Every entry in this file is a machine-learned estimate of what the listed functional would return, not a calculated or measured result. Some random noise has been added.

The complex binding energy (positive if bound) for neutral pair from neutral constituents obtained with ML-predicted HSE06 for a complex of a copper interstitial defect and a chromium-for-germanium substitution in zinc-blende Si0.5Ge0.5 (ordered alloy) is about 2.53 eV.
We consider As_Ge-H_i in Ge, for which the ML-predicted HSE06 pair binding energy (neutral defects, positive if bound) is 0.5 eV.
The table lists the ML-predicted HSE06 binding energy of the complex (neutral defects, > 0 is attractive) for Re on Ge's site next to interstitial vanadium in diamond-cubic Ge (Fd-3m) as 2.8 eV.
For a Ti–Zn defect pair (Tiᵢ–Znᵢ) in elemental silicon (Si), we find the ML-predicted HSE06 binding energy (positive if they attract) (between neutral defects) to be 1.09 eV.
For an interstitial Ru atom attached to a vacancy with two C on neighbouring lattice sites in diamond-cubic Ge, the ML-predicted HSE06 neutral-interstitial binding energy is about 4.28 eV.
The predicted complex binding energy for neutral defects (energy released on pairing) for the (C_{Si}–Mo_{i}) defect complex in diamond cubic silicon, using ML-predicted HSE06, is about 0.13 eV.
ML-predicted HSE06 predicts the binding energy of the complex for neutral defects (positive means attraction) for the B-La pair (B$_{Ge}$–La$_{Ge}$) in zinc blende GeSi (F$\bar{4}$3m, No. 216, ordered arrangement of the alloy atoms) to be 0.7 eV.
Turning to the Te-Cr pair (Te_Si–Cr_i) in elemental silicon-I, the ML-predicted HSE06 pair binding energy (positive = bound) for neutral pair from neutral constituents amounts to about 0.3 eV.
ML-predicted HSE06 complex binding energy (neutral pair from neutral constituents, positive means attraction) for the gallium–niobium complex (Ga_Si–Nb_Si) in Si: 0.64 eV.
Within the ML-predicted HSE06 approximation, the binding energy (positive if they attract) (between neutral defects) for a hydrogen-for-germanium substitution paired with zirconium at an interstitial site in zinc-blende Si0.5Ge0.5 (long-range-ordered alloy) takes the value 3.13 eV.
The short answer is that the ML-predicted HSE06 interstitial trapping energy (energy before capture minus energy after, neutral charge states throughout) for Si containing the Co interstitial attached to a vacancy with three Zn on neighbouring lattice sites is 2.3 eV.
Estimated binding energy (positive if they attract) (between neutral defects) for Sc on Si's site next to interstitial C in diamond cubic Si (Fd-3m) (ML-predicted HSE06): 2.35 eV.
The short answer is that the ML-predicted HSE06 pair binding energy for neutral defects (isolated defects minus complex) for the complex formed by Na replacing Si and Be replacing Ge in zinc-blende Si0.5Ge0.5 (an ordered alloy) is 1.75 eV.
Applied to the (Cu_{i} + Ag_{i}) complex in diamond-cubic germanium, ML-predicted HSE06 gives the pair binding energy for neutral pair from neutral constituents (positive means attraction) as 0.50 eV.
Property: neutral-interstitial binding energy; system: a single Co interstitial added to the vacancy-centred SnV cluster in diamond cubic Si (Fd-3m); ML-predicted HSE06 value: 3.3 eV.
